# A fitted model's guesses for materials that may not exist (not first-principles results)

With ML-r2SCAN+rVV10, we obtain for a bilayer of InGeS3 (remark: this method failed a lab check) a W_sep of 0.247 J m-2.
With ML-r2SCAN+rVV10, we obtain for amorphous Ca28As29S37Te6 (remark: a learned potential made the glass) a formation energy E_f of -0.92 eV atom⁻¹.
With ML-DFT-r2SCAN, we obtain for Ru2YGe2B (R-3m, No. 166) a Drude plasma frequency of 3.94 eV.
With ML-r2SCAN with HSE06's shift, we obtain for amorphous Ti27Si37Te36 (remark: a learned potential made the glass; this method failed a lab check) a predicted Tauc bandgap Eg of 1.42 eV.
Calculations on UFeSr2O6 (Fm-3m, No. 225) (300 K) with ML-r2SCAN+U yield an isotope-pure lattice thermal conductivity (LTC) of 3.4 W/(m K).
Calculations on the YNiBi(110) [F-43m]/Sr3As4(010) [Fdd2] heterojunction with ML-r2SCAN+rVV10 with HSE06 band edges yield a valence band offset of YNiBi with respect to Sr3As4 of 0.81 eV.
With ML-HSE06 + SOC, we obtain for the junction between InxGa1−xAs (x = 0.9375) and ZnxMg1−xTe (x = 0.875), strained to ZnTe (110) (remark: this method failed a lab check) a conduction band offset of Zn0.875Mg0.125Te with respect to In0.9375Ga0.0625As of 1.62 eV.
With ML-DFT-HSE06, we obtain for a substitutional K impurity at the Ba site in Al4BaO7 (Pmn2_1, No. 31) (remark: further charges may be stable) an acceptor ionization energy (0/−) of 0.82 eV.
With ML-r2SCAN+rVV10, we obtain for a (1 0 0)-oriented BrN2F8 surface (P2_1/c, No. 14) a surface energy σ of 0.11 J m-2.
With ML-DFT-r2SCAN, we obtain for HfSc4Sr2 (I-42m, No. 121) a bulk modulus of 31.3 GPa.
Calculations on Nd2CuS2O14Te2 (P-1, No. 2) with ML-DFT-r2SCAN yield a formation energy of -1.98 eV atom⁻¹.
Calculations on C32H30Cu2N6O6 (P-1, No. 2) with ML-r2SCAN+rVV10 yield a shear modulus G of 6.7 GPa.